Estimates, from a fitted model

Columns: ML-estimated bulk modulus B [GPa]; ML-estimated Debye temperature [kelvins]; ML-estimated volume per atom V₀ [Å³]
Na6MgS4: 33.5, 350, 22.2
FeLi3O3Se: 62, 430, 11.96
NbSi: 196, 530, 15.33
Cr3Sn (Pm-3n, No. 223): 122, 410, 14.14
Si0.96Ge0.04: 93, 600, 20.2
CaAlGeN3: 153, 630, 12.43
BaCo(SiO3)2: 80, 440, 13.23
Ti0.55Pd0.45 (Im-3m, No. 229): 156, 300, 15.75
Fe8Hf3V (P6_3/mmc, No. 194): 181, 390, 13.74
MoNbPb: 134, 260, 19.18
CsCr5Se8: 53, 250, 21.7
KFe2P2: 48.8, 340, 18.49
Ho2Re3Si5: 180, 340, 16.27
Ba0.1Co0.9F2 (P4_2/mnm, No. 136): 91, 400, 12.30
BaCu12Ge3As33: 67, 290, 20.5
Ca4OF0.2Cl5.8: 41.8, 310, 22.0
Nb0.37Fe2.63: 158, 430, 12.51
Sr2BiReO6: 136, 340, 14.39
RbSrPO4: 60, 370, 14.86
Ni(BrO3)2: 32.0, 290, 13.97
I3NaTl2: 15.6, 110, 37.8
Al0.25Ga0.75PO4: 39.7, 430, 12.79
Cs6CdO4: 24.3, 130, 28.1
I4/mcm Nd2ZnNiO5: 150, 400, 12.30